Estimated by a model fitted to DFT

| Compound | Case | Functional | Remark | Result |
|---|---|---|---|---|
| monoclinic HfO2 | Be on Hf's site next to Y on Hf's site | estimated HSE06 | shallow levels aren't counted | depth of the -1/-3 level below the CBM 3.77 eV |
| low quartz (SiO2) | extra Cu atom between lattice sites in the first coordination shell of one Re atom in place of a host Si atom | ML-HSE06 | shallow levels aren't counted | CBM-referenced depth of ε(+2/+1) 4.86 eV |
| rhombohedral LaAlO3 | nearest-neighbour pair of the Ni_i defect and substitutional As on the La site | ML-estimated HSE06 | shallow levels aren't counted | energy of the +1/0 transition below the conduction band bottom 2.19 eV |
| 4H-SiC | substitutional Se on the C site as a nearest neighbour of Ge at a site normally held by C | estimated HSE06 | shallow levels aren't counted | energy of the +1/0 transition below the conduction band bottom 0.56 eV |